Estimates, from a fitted model

Table. ML-estimated band gap [eV].
Al$_{0.06}$In$_{0.94}$P: 1.5
Cu$_{1.6}$Zn$_{0.4}$WO$_5$: 2.4
CsBa$_3$BiTe$_5$: 1.1
Rb3Ho2I9: 3.5
Lu$_{0.67}$Ho$_{0.33}$VO$_4$: 3.7
GdV$_2$BiSe$_8$: 0.54
Tl$_{0.6}$In$_{0.8}$Sn$_{0.4}$Se$_2$: 1.4
BaFeSeF: 1.7
Cs$_3$Hf$_2$Zr$_6$NbO$_{20}$: 4.3
Sb0.8Bi0.2H4O2F3: 4.7
CsLa2TaO6: 4.5
Cs2NaBi(IBr2)2: 2.3
Zr$_{0.2}$Ti$_{0.8}$S$_2$: 0.76
Y$_{0.75}$CoBi$_{0.25}$O$_3$: 1.1
Cs$_2$KLaCl$_6$: 6.6
Cu$_{0.96}$Ca$_{0.04}$O: 1.2
Cs$_4$FeSb$_2$Br$_{12}$: 1.9
Cu$_8$SnTe$_6$: 0.63
Cu$_2$SiO$_4$: 2.6
Cu12Bi4O13: 1.6
Pr0.7Nd0.3Sc3B4O12: 6.0
BaSrCeZrO6: 3.8
InBi$_3$I$_2$O$_8$: 2.7
RbBaAl$_5$O$_9$: 5.9
Ba3MoNb0.6Ta0.4O8.5: 3.3
Sr$_2$ClO$_5$: 5.6
RbGa0.05In0.95Te2: 1.8
Ba$_2$SrIn$_2$O$_6$: 3.1
Cd$_{0.13}$Zn$_{0.87}$S: 3.3
SrBOF$_3$: 9.4
CuIn$_{0.9}$Al$_{0.1}$Se$_2$ [I-42d]: 1.1
Rb$_3$La$_3$Ag$_2$Sn$_3$S$_{13}$: 2.3